These calculated values have been blurred a little, so none is exact

compound & symmetry & case & theory & binding energy in the neutral charge state [eV] \\
\hline
monoclinic HfO2 & P21/c & single H interstitial and Nb occupying one Hf site on neighbouring sites & approximate HSE06 & 2.58 \\